Machine-learning estimates, not calculations

{"formula": "P4/mmm TiAl(101) on an I4_1/amd Zr9S2(101) substrate", "xc": "ML-r²SCAN+rVV10", "work of separation W_sep [J m⁻²]": 3.06}
{"formula": "Ga(010) coating on RuB2(210) (ruthenium diboride type)", "xc": "ML-r²SCAN+rVV10", "remark": "this method has passed no lab check, and failed one on pairs that react", "work of separation W_sep [J m⁻²]": 2.4}